# Output of a DFT surrogate (not simulated directly)

crystal & symmetry & functional & cell volume per atom [Å^3/atom] \\
\hline
Tl$_2$AgAl$_3$F$_{12}$ & R$\bar{3}$m & ML-r2SCAN+rVV10 & 13.7 \\
Ni$_3$Ta$_2$O$_8$ & P$\bar{1}$ & ML-r2SCAN+U+rVV10 & 10.9 \\
Ag$_3$Mg$_2$TaO$_6$ & C2/m & ML-r2SCAN+U & 12.9 \\
RbGdBeO$_3$ & Cmcm & ML-r2SCAN+U & 15.6 \\
Ga$_2$Ni$_2$BiTe$_4$SeS$_3$ & P$\bar{1}$ & ML-r2SCAN+rVV10 & 24.3 \\
LaPd$_9$Sn$_2$ & P4/mmm & ML-r2SCAN & 16.9 \\
AgTa$_2$F$_{12}$ & P$\bar{1}$ & ML-r2SCAN+rVV10 & 14.0 \\
Ra$_2$HCl$_2$F & P2$_1$2$_1$2$_1$ & ML-r2SCAN & 26.3 \\